Learned estimates of DFT results for real and hypothetical materials (not first-principles results)

crystal	symmetry	method	predicted VBM–CBM gap [eV]
Li2TlFeO4	I-42m	ML-HSE06	2.42
Ag3Li(N2O4)2	P1	ML-HSE06	3.08
Mg3NiSe4	R-3m	ML-HSE06	2.08
LiF	P63/mmc	ML-DD-r²SCANH	11.26